Source of all values: a machine-learned model estimating the named method's output, not calculations or measurements. Some random noise has been added.

With the ML-predicted r2SCAN functional, the segregation energy (energy change on moving the dopant from inside the semiconductor to its most stable interface site) for the germanium-on-Si substitution at the Si (110) face beneath a layer of LaSn₃ (remark: an idealized interface) works out to 0.30 eV.
The value we adopt for the ML-predicted r2SCAN bulk-to-interface transfer energy (dopant energy at the best interface site minus that in the semiconductor) of substitutional aluminum in the interfacial region of Ta₂Si/Si (001) (remark: an idealized interface) is about -1.3 eV.
Within ML-predicted r2SCAN, the best-site segregation energy (interface minus semiconductor interior) for aluminum on a host lattice site at the junction of Li and Ge (111) (remark: an idealized interface) comes to -0.6 eV.
Question: For HfIr₃ on Si (111) with a substitutional selenium atom at the interface (remark: an idealized interface), what is the segregation energy (minimum dopant energy over interface sites minus its energy within the semiconductor) in ML-predicted r2SCAN? Answer: -2.3 eV.
The ML-predicted r2SCAN result for the segregation energy per atom (most stable interface position minus a position inside the semiconductor) of a single tin atom replacing Si at the Si (001) face beneath a layer of TaNi₃ (remark: an idealized interface) is -0.38 eV.
For reference, the ML-predicted r2SCAN segregation energy (minimum dopant energy over interface sites minus its energy within the semiconductor) for one carbon atom in place of a host Si atom at the boundary between Si (110) and a film of Au (remark: an idealized interface) is -0.63 eV.
The energy of segregation (dopant at the optimal interface site minus dopant in the semiconductor) obtained with ML-predicted r2SCAN for sulfur on a host lattice site at the plane of contact between Hf₃Si₂ (U3Si2 type) and Ge (111) (remark: an idealized interface) is -3.6 eV.
Evaluating the segregation energy per atom (most stable interface position minus a position inside the semiconductor) for an extra iron atom between lattice sites at the plane of contact between Pt₂Ge and Si (001) (remark: an idealized interface) with ML-predicted r2SCAN gives -1.7 eV.
The ML-predicted r2SCAN dopant segregation energy (best interface site relative to the semiconductor interior, negative if the interface is preferred) for substitutional sulfur on the Si site at the interface between Gd and Si (001) (remark: an idealized interface) is -6.3 eV.
At the ML-predicted r2SCAN level, the segregation energy (negative when the best interface site is more stable than a site inside the semiconductor) for an interstitial scandium atom sitting between the NiP film and the Si (110) surface (remark: an idealized interface) is -2.9 eV.
In the ML-predicted r2SCAN description of the tin-on-Ge substitution at the interface of Ge (001) with an overlayer of SrSi (remark: an idealized interface), the segregation energy (negative when the best interface site is more stable than a site inside the semiconductor) is -0.6 eV.
The predicted segregation energy (dopant energy at the best interface site minus that inside the semiconductor) for the oxygen interstitial in the interfacial region of Ca/Si (110) (remark: an idealized interface), using ML-predicted r2SCAN, is about -2.97 eV.
Note that the ML-predicted r2SCAN segregation energy for antimony substituting for Si at the plane of contact between Li and Si (001) (remark: an idealized interface) is -2.8 eV.
When the nickel interstitial at the interface that Ge (001) forms with Al (remark: an idealized interface) is treated with ML-predicted r2SCAN, the segregation energy (dopant energy at the best interface site minus that inside the semiconductor) is -2.3 eV.
As for an interstitial gold atom at the boundary between Si (001) and a film of Zr₅Ge₃ (remark: an idealized interface), the segregation energy (dopant energy at the best interface site minus that inside the semiconductor) with ML-predicted r2SCAN comes out at about -4.6 eV.
